| Crystal | Method | Remark | Schottky barrier Φn [eV] |
|---|---|---|---|
| RuO2 on β-Ga2O3(001) | ML-r2SCAN with HSE06 band edges | this method failed a lab check | 1.64 |
| RuZn3 on β-Ga2O3(100) | ML-r2SCAN with HSE06 band edges | this method failed a lab check | 0.39 |
| AuSb₂ deposited on GaN(101̄0) | ML-r2SCAN with HSE06 band edges | this method failed a lab check | 1.03 |
| RhSi deposited on H-terminated diamond(001) | ML-r2SCAN with HSE06 band edges | this method failed a lab check | 4.89 |
| Ni₂Ga₃ deposited on 3C-SiC(001) | ML-r2SCAN with HSE06 band edges | this method failed a lab check | 0.68 |
| Ta₃Sn deposited on AlGaN₂(0001̄) | ML-r2SCAN with HSE06 band edges | this method failed a lab check | 1.79 |
| Ni₃Si deposited on SiGe(001) | ML-r2SCAN with HSE06 band edges | this method failed a lab check | 0.70 |
| ScNi₂ deposited on 6H-SiC(0001) | ML-r2SCAN with HSE06 band edges | this method failed a lab check | 1.16 |